{"formula": "germanium(111) contacted by europium", "xc": "ML-DFT (r2SCAN)", "areal energy density of the interface [J/m²]": -2.12}
{"formula": "In2AsP(001) contacted by rhodium dioxide", "xc": "ML-DFT (r2SCAN)", "areal energy density of the interface [J/m²]": -2.69}
{"formula": "germanium(100) contacted by FeNi", "xc": "ML-DFT (r2SCAN)", "areal energy density of the interface [J/m²]": 1.76}
{"formula": "diamond(110) contacted by Ni4B3", "xc": "ML-DFT (r2SCAN)", "areal energy density of the interface [J/m²]": 3.99}
{"formula": "AlGaN2(000-1) contacted by europium", "xc": "ML-DFT (r2SCAN)", "areal energy density of the interface [J/m²]": -0.03}
{"formula": "V2AlC on Ge(111)", "xc": "ML-DFT (r2SCAN)", "areal energy density of the interface [J/m²]": 0.60}
{"formula": "silicon(100) contacted by titanium phosphide, with In segregated at the interface", "xc": "ML-DFT (r2SCAN)", "areal energy density of the interface [J/m²]": 1.58}
{"formula": "InGaAs2(001) contacted by YIr", "xc": "ML-DFT (r2SCAN)", "areal energy density of the interface [J/m²]": -0.35}
{"formula": "AlGaSb2(001) contacted by nickel", "xc": "ML-DFT (r2SCAN)", "areal energy density of the interface [J/m²]": 0.44}
{"formula": "HfZn2 on InP(110)", "xc": "ML-DFT (r2SCAN)", "areal energy density of the interface [J/m²]": 0.26}
{"formula": "4H-SiC(000-1) contacted by vanadium digermanide", "xc": "ML-DFT (r2SCAN)", "areal energy density of the interface [J/m²]": 2.01}
{"formula": "AlGaAs2(110) contacted by Au5Sn", "xc": "ML-DFT (r2SCAN)", "areal energy density of the interface [J/m²]": 0.41}
{"formula": "Ru2Si on Ge(001)", "xc": "ML-DFT (r2SCAN)", "areal energy density of the interface [J/m²]": 0.80}
{"formula": "silicon(100) contacted by Ni2Ga3, with As segregated at the interface", "xc": "ML-DFT (r2SCAN)", "areal energy density of the interface [J/m²]": 0.96}
{"formula": "RhPb2 on InAlP2(001)", "xc": "ML-DFT (r2SCAN)", "areal energy density of the interface [J/m²]": 0.60}
{"formula": "aluminum antimonide (001) contacted by ScPd3", "xc": "ML-DFT (r2SCAN)", "areal energy density of the interface [J/m²]": 0.16}
{"formula": "gallium nitride (000-1) contacted by ErAu2", "xc": "ML-DFT (r2SCAN)", "areal energy density of the interface [J/m²]": 1.18}
{"formula": "indium phosphide (110) contacted by dizirconium silicide", "xc": "ML-DFT (r2SCAN)", "areal energy density of the interface [J/m²]": -0.04}
{"formula": "aluminum phosphide (001) contacted by Sc5Si3", "xc": "ML-DFT (r2SCAN)", "areal energy density of the interface [J/m²]": 0.09}
{"formula": "InAlAs2(110) contacted by YNi", "xc": "ML-DFT (r2SCAN)", "areal energy density of the interface [J/m²]": -1.12}
{"formula": "cadmium telluride (001) contacted by lanthanum dicarbide", "xc": "ML-DFT (r2SCAN)", "areal energy density of the interface [J/m²]": -0.74}
{"formula": "β-Ga2O3(-201) contacted by Zr2Ga", "xc": "ML-DFT (r2SCAN)", "areal energy density of the interface [J/m²]": -3.05}
{"formula": "PtSn on β-Ga2O3(100)", "xc": "ML-DFT (r2SCAN)", "areal energy density of the interface [J/m²]": 1.48}
{"formula": "4H-SiC(000-1) contacted by SrVO3", "xc": "ML-DFT (r2SCAN)", "areal energy density of the interface [J/m²]": -1.76}
{"formula": "germanium(110) contacted by PdBi2", "xc": "ML-DFT (r2SCAN)", "areal energy density of the interface [J/m²]": 0.64}
{"formula": "indium phosphide (100) contacted by molybdenum sesquisulfide", "xc": "ML-DFT (r2SCAN)", "areal energy density of the interface [J/m²]": 0.52}
{"formula": "zinc selenide (110) contacted by RhIn", "xc": "ML-DFT (r2SCAN)", "areal energy density of the interface [J/m²]": 0.96}
{"formula": "gallium phosphide (100) contacted by diplatinum silicide", "xc": "ML-DFT (r2SCAN)", "areal energy density of the interface [J/m²]": 0.84}
{"formula": "germanium(110) contacted by PtTe", "xc": "ML-DFT (r2SCAN)", "areal energy density of the interface [J/m²]": 0.34}
{"formula": "InGaP2(110) contacted by ScPt", "xc": "ML-DFT (r2SCAN)", "areal energy density of the interface [J/m²]": 0.16}
{"formula": "aluminum nitride (10-10) contacted by Rh3Se8", "xc": "ML-DFT (r2SCAN)", "areal energy density of the interface [J/m²]": 2.21}
{"formula": "cadmium sulfide (10-10) contacted by MoPt2Si3", "xc": "ML-DFT (r2SCAN)", "areal energy density of the interface [J/m²]": 1.01}